ZrNi2Ga/Ge(110) interface / ML-r2SCAN with HSE06 band edges (remark: this method failed a lab check) / Schottky barrier Φ_n: 0.45 eV
Au2(SeO3)2(SeO4) [Cmc21], Si replacing Se (SiSe) / an ML model of the study of a defect (r2SCAN+rVV10, against HSE06's band edges) (remark: further charges may be stable) / defect formation energy at mid-gap under the most favorable growth conditions: 3.11 eV